# Approximate values from a learned model for real and hypothetical materials (not first-principles results)

With ML-HSE06 with spin–orbit coupling, we obtain for In0.875Ga0.125As/MgS0.5Te0.5 on InP(001) (remark: this method failed a lab check) a VBO (first layer relative to the second layer) of 0.91 eV.

With ML-HSE06 with spin–orbit coupling, we obtain for the interface of Ge with MgS₀.₈₇₅Te₀.₁₂₅, (001) orientation, at the in-plane lattice constant of Si₀.₅₉₃₇₅Ge₀.₄₀₆₂₅ (remark: this method failed a lab check) a VBO (first layer relative to the second layer) of 2.15 eV.

Calculations on the interface of AlP₀.₆₈₇₅Sb₀.₃₁₂₅ with In₀.₆₂₅Al₀.₃₇₅As, (110) orientation, at the in-plane lattice constant of GaAs₀.₇₅Sb₀.₂₅ with ML-HSE06 with spin–orbit coupling (remark: this method failed a lab check) yield a VBO (first layer relative to the second layer) of -0.17 eV.

With ML-HSE06 with spin–orbit coupling, we obtain for the interface of In₀.₁₂₅Ga₀.₈₇₅As with In₀.₃₁₂₅Al₀.₆₈₇₅As, (001) orientation, at the in-plane lattice constant of InAs₀.₅P₀.₅ (remark: this method failed a lab check) a VBO (first layer relative to the second layer) of 0.43 eV.

Calculations on the interface of MgS₀.₉₃₇₅Se₀.₀₆₂₅ with AlAs₀.₆₂₅Sb₀.₃₇₅, (001) orientation, at the in-plane lattice constant of In₀.₈₂Al₀.₁₈As with ML-HSE06 with spin–orbit coupling (remark: this method failed a lab check) yield a VBO (first layer relative to the second layer) of -2.14 eV.

Calculations on In0.5Al0.125Ga0.375As/In0.1875Al0.8125As0.25Sb0.75 on InP(001) with ML-HSE06 with spin–orbit coupling (remark: this method failed a lab check) yield a VBO (first layer relative to the second layer) of -0.46 eV.

Calculations on Si0.125Ge0.875/Si0.96875Ge0.03125 on Ge(001) with ML-HSE06 with spin–orbit coupling (remark: this method failed a lab check) yield a VBO (first layer relative to the second layer) of 0.42 eV.

Calculations on the interface of In₀.₅₆₂₅Al₀.₄₃₇₅As₀.₀₆₂₅P₀.₉₃₇₅ with Si₀.₂₁₈₇₅Ge₀.₇₅Sn₀.₀₃₁₂₅, (001) orientation, at the in-plane lattice constant of Ge₀.₉Sn₀.₁ with ML-HSE06 with spin–orbit coupling (remark: this method failed a lab check) yield a VBO (first layer relative to the second layer) of -1.07 eV.

Calculations on In0.3125Ga0.6875As0.1875Sb0.8125/Al0.9375Ga0.0625Sb on AlAs0.25Sb0.75(001) with ML-HSE06 with spin–orbit coupling (remark: this method failed a lab check) yield a VBO (first layer relative to the second layer) of 0.38 eV.

With ML-HSE06 with spin–orbit coupling, we obtain for the interface of Hg₀.₃₁₂₅Zn₀.₆₂₅Cd₀.₀₆₂₅S₀.₆₂₅Se₀.₃₇₅ with Al₀.₅Ga₀.₅As₀.₇₅P₀.₂₅, (001) orientation, at the in-plane lattice constant of GaAs (remark: this method failed a lab check) a VBO (first layer relative to the second layer) of -0.59 eV.

With ML-HSE06 with spin–orbit coupling, we obtain for In0.5625Ga0.4375As/Al0.0625Ga0.9375As0.625P0.375 on InP(001) (remark: this method failed a lab check) a VBO (first layer relative to the second layer) of -0.05 eV.

With ML-HSE06 with spin–orbit coupling, we obtain for the interface of Al₀.₇₅Ga₀.₂₅P with Al₀.₁₈₇₅Ga₀.₈₁₂₅As₀.₃₁₂₅P₀.₆₈₇₅, (001) orientation, at the in-plane lattice constant of GaAs (remark: this method failed a lab check) a VBO (first layer relative to the second layer) of -0.45 eV.

Calculations on the interface of Zn₀.₆₂₅Cd₀.₃₇₅Te with Zn₀.₇₅Cd₀.₂₅S₀.₁₈₇₅Se₀.₁₂₅Te₀.₆₈₇₅, (001) orientation, at the in-plane lattice constant of InP with ML-HSE06 with spin–orbit coupling (remark: this method failed a lab check) yield a VBO (first layer relative to the second layer) of 0.36 eV.

Calculations on the interface of Si₀.₁₂₅Ge₀.₈₇₅ with Si₀.₀₆₂₅Ge₀.₉₃₇₅, (001) orientation, at the in-plane lattice constant of Si₀.₇₅Ge₀.₂₅ with ML-HSE06 with spin–orbit coupling (remark: this method failed a lab check) yield a VBO (first layer relative to the second layer) of -0.07 eV.

Calculations on AlP0.0625Sb0.9375/In0.9375Al0.0625P on GaSb(110) with ML-HSE06 with spin–orbit coupling (remark: this method failed a lab check) yield a VBO (first layer relative to the second layer) of 0.46 eV.

With ML-HSE06 with spin–orbit coupling, we obtain for the interface of Ge with Si₀.₃₁₂₅Ge₀.₆₈₇₅, (001) orientation, at the in-plane lattice constant of In₀.₈₇₅Al₀.₁₂₅P (remark: this method failed a lab check) a VBO (first layer relative to the second layer) of 0.18 eV.

With ML-HSE06 with spin–orbit coupling, we obtain for Zn0.375Cd0.375Mg0.25Se/In0.3125Ga0.6875Sb on In0.875Al0.125As(001) (remark: this method failed a lab check) a VBO (first layer relative to the second layer) of -1.77 eV.

Calculations on the interface of Si₀.₈₁₂₅Ge₀.₁₈₇₅ with Si₀.₃₁₂₅Ge₀.₆₈₇₅, (001) orientation, at the in-plane lattice constant of Si with ML-HSE06 with spin–orbit coupling (remark: this method failed a lab check) yield a VBO (first layer relative to the second layer) of -0.53 eV.

Calculations on the interface of In₀.₅₆₂₅Al₀.₄₃₇₅As₀.₃₁₂₅P₀.₆₈₇₅ with In₀.₆₂₅Ga₀.₃₇₅As, (001) orientation, at the in-plane lattice constant of In₀.₉₃₇₅Al₀.₀₆₂₅P with ML-HSE06 with spin–orbit coupling (remark: this method failed a lab check) yield a VBO (first layer relative to the second layer) of -0.50 eV.

Calculations on the interface of Si₀.₀₃₁₂₅Ge₀.₉₆₈₇₅ with Si₀.₂₅Ge₀.₇₅, (001) orientation, at the in-plane lattice constant of ZnSe with ML-HSE06 with spin–orbit coupling (remark: this method failed a lab check) yield a VBO (first layer relative to the second layer) of 0.17 eV.

Calculations on the interface of In₀.₁₈₇₅Al₀.₈₁₂₅P with Al₀.₈₁₂₅Ga₀.₁₈₇₅As, (001) orientation, at the in-plane lattice constant of GaAs with ML-HSE06 with spin–orbit coupling (remark: this method failed a lab check) yield a VBO (first layer relative to the second layer) of -0.41 eV.

With ML-HSE06 with spin–orbit coupling, we obtain for the interface of In₀.₁₈₇₅Al₀.₅₆₂₅Ga₀.₂₅As with In₀.₈₁₂₅Al₀.₀₆₂₅Ga₀.₁₂₅P, (001) orientation, at the in-plane lattice constant of ZnSe₀.₅Te₀.₅ (remark: this method failed a lab check) a VBO (first layer relative to the second layer) of 0.22 eV.

Calculations on the interface of InP with In₀.₃₇₅Al₀.₃₁₂₅Ga₀.₃₁₂₅As, (001) orientation, at the in-plane lattice constant of GaAs with ML-HSE06 with spin–orbit coupling (remark: this method failed a lab check) yield a VBO (first layer relative to the second layer) of -0.27 eV.

With ML-HSE06 with spin–orbit coupling, we obtain for GaAs/GaP on GaAs0.4375P0.5625(001) (remark: this method failed a lab check) a VBO (first layer relative to the second layer) of 0.54 eV.